At the ML-GGA-PBEsol level, SrGaNi$_4$B$_6$Mo$_2$ (Cmmm, no. 65) shows a states at Fermi level of 0.43 per eV per atom.